Rough figures, taken from calculations and perturbed at random.

Based on approximate DFT-r2SCAN, the segregation energy (from the interior of Si) for Be replacing Ge or Si at the interface between Si0.5Ge0.5 and the Si(001) substrate (0.84×10¹⁴ per cm²) (remark: the alloy is an ordered stand-in) is estimated at -0.48 eV.
The short answer is that the approximate DFT-r2SCAN segregation energy (from the interior of Si0.75Ge0.25) for interstitial Cu at the Si/Si0.75Ge0.25(001) interface (1.66×10¹⁴ per cm²) (remark: the alloy is an ordered stand-in) is -0.11 eV.
Approximate DFT-HSE06 predicts the segregation energy (from the interior of GaAs) for F_i at the GaAs/Ge(001) heterointerface (1.55×10¹⁴ per cm²) to be about -0.3 eV.
For a system consisting of Cu as an interstitial at the interface of Ge on Si0.25Ge0.75(001) (1.59×10¹⁴ per cm²) (remark: another sort of site lies lower; the alloy is an ordered stand-in), the approximate DFT-r2SCAN segregation energy (from the interior of Si0.25Ge0.75) is about 0.00 eV.
Here the segregation energy (from the interior of In0.5Al0.5As) for Sc in place of Al, Ga or In at the interface of In0.5Al0.5As on In0.5Ga0.5As(001) (0.72×10¹⁴ per cm²) is given by approximate DFT-r2SCAN as about 0.0 eV.
For Mg_Ge or Mg_Si at the Ge/Si0.25Ge0.75(001) heterointerface (1.59×10¹⁴ per cm²) (remark: the alloy is an ordered stand-in), the segregation energy (from the interior of Ge) expected from approximate DFT-HSE06 is 0.1 eV.
Approximate DFT-r2SCAN | As replacing Ge or Si at the interface between Si0.5Ge0.5 and the Si(001) substrate (1.69×10¹⁴ per cm²) (remark: the alloy is an ordered stand-in) | segregation energy (from the interior of Si0.5Ge0.5) | -0.12 eV
The segregation energy (from the interior of Si) for Tl incorporated on Ge or Si sites at the boundary between the Ge layer and the underlying Si(001) (0.84×10¹⁴ per cm²), according to approximate DFT-r2SCAN, is -0.30 eV.
Next is Be in place of Ge or Si at the interface of Si0.75Ge0.25 on Si(110) (1.19×10¹⁴ per cm²) (remark: the alloy is an ordered stand-in), where approximate DFT-HSE06 puts the segregation energy (from the interior of Si) at about -0.31 eV.
For the segregation energy (from the interior of Si) for H in an interfacial interstitial site of the Ge-on-Si(110) heterostructure (1.59×10¹⁴ per cm²), the approximate DFT-r2SCAN value is 0.07 eV.
If you need the segregation energy (from the interior of Si) for F_i at the Si0.75Ge0.25/Si(110) heterointerface (0.6×10¹⁴ per cm²) (remark: the alloy is an ordered stand-in), approximate DFT-r2SCAN gives about 0.0 eV.
The approximate DFT-r2SCAN result for the segregation energy (from the interior of Si0.75Ge0.25) of S replacing Ge or Si at the interface between Si0.75Ge0.25 and the Si(110) substrate (1.19×10¹⁴ per cm²) (remark: the alloy is an ordered stand-in) is about 0.05 eV.
As for P_As at the AlAs/GaAs(001) interface (1.56×10¹⁴ per cm²), the segregation energy (from the interior of AlAs) with approximate DFT-HSE06 comes out at about -0.07 eV.
For Al incorporated on Ge or Si sites at the boundary between the Ge layer and the underlying Si(111) (1.95×10¹⁴ per cm²), approximate DFT-HSE06 gives the segregation energy (from the interior of Ge) as 0.03 eV.
Entry for C in place of As at the interface of Al0.25Ga0.75As on GaAs(001) (0.78×10¹⁴ per cm²): approximate DFT-r2SCAN segregation energy (from the interior of GaAs) = -0.1 eV.
For Se replacing Ge or Si at the interface between Si0.5Ge0.5 and the Si(111) substrate (1.95×10¹⁴ per cm²) (remark: the alloy is an ordered stand-in), we find the approximate DFT-r2SCAN segregation energy (from the interior of Si0.5Ge0.5) to be about 0.01 eV.
Evaluating the segregation energy (from the interior of Si) for H_i at the Si0.75Ge0.25/Si(001) heterointerface (1.69×10¹⁴ per cm²) (remark: the alloy is an ordered stand-in) with approximate DFT-HSE06 gives 0.0 eV.
